crystal	space group	case	method	formation energy E_f [eV]
Y2HfInC4	Cmcm	neutral C vacancy, C-rich	ML-r2SCAN meta-GGA	0.36
Cs₂Sb₃As₃Te	P1̄	neutral tellurium vacancy, Te-rich limit	ML-r2SCAN+rVV10	1.53
platinum oxide (PtO₂)	P2₁/c	neutral oxygen vacancy, O-rich limit	ML-r2SCAN meta-GGA	2.65
CaSc₃CuAu₃Si₄	P6₃/mmc	neutral copper vacancy, Cu-rich limit	ML-r2SCAN meta-GGA	1.59
niobium oxide (NbO₂)	C2/m	neutral niobium vacancy, Nb-rich limit	ML-r2SCAN meta-GGA	2.35
thallium palladium selenide (TlPd₂Se₃)	P3̄m1	neutral selenium vacancy, Se-rich limit	ML-r2SCAN meta-GGA	2.01
lanthanum cobalt oxide (LaCo₂O₄)	I4₁/a	neutral oxygen vacancy, O-rich limit	ML-r2SCAN meta-GGA	3.37
francium copper gold sulfide (FrCuAu₂S₂)	C2/m	neutral sulfur vacancy, S-rich limit	ML-r2SCAN+rVV10	2.18